Surrogate-model predictions

Within surrogate HSE06, a Ta–Si defect pair (Ta(Ga)–Si(Ga)) in α-GaN is found to have a binding energy ((Si(Ga)-Ta(Ga))²⁺ from Si(Ga)⁺ + Ta(Ga)⁺, positive means attraction) of -0.35 eV.

Within surrogate r²SCAN, P diffusing interstitially in tetragonal TiSrO3 (3+ charge state) is found to have a migration barrier of 1.7 eV.